Machine-learning estimates for possibly hypothetical materials.

Calculations on C$_{23}$H$_{28}$N$_{2}$O$_{5}$ (C2) with ML-G0W0 with spin-orbit coupling yield a predicted bandgap of 6.10 eV.
With ML-HSE06 hybrid DFT, we obtain for CsAu$_{2}$F$_{7}$ (C2/c) a predicted bandgap of 4.06 eV.
Calculations on Li$_{5}$Zn$_{12}$GaSb$_{12}$ (P$\bar{3}$1m) with ML-HSEsol yield a predicted bandgap of 0.07 eV.
Calculations on Rb$_{2}$CrF$_{8}$ (Pnma) with ML-HSE06 hybrid DFT yield a predicted bandgap of 2.24 eV.
With ML-HSE06 hybrid DFT, we obtain for SrCa$_{4}$F$_{12}$ (Im$\bar{3}$) a predicted bandgap of 0.70 eV.
With ML-DD-r2SCANH with spin-orbit coupling, we obtain for YHfOF$_{5}$ (Pmc2$_{1}$) a predicted bandgap of 9.96 eV.
Calculations on UMo9O30 (Pmma) with ML-HSE06 hybrid DFT yield a predicted bandgap of 2.13 eV.
With ML-evGW0, we obtain for K$_{2}$Na$_{2}$OBr$_{2}$ (I4/mmm) a predicted bandgap of 4.63 eV.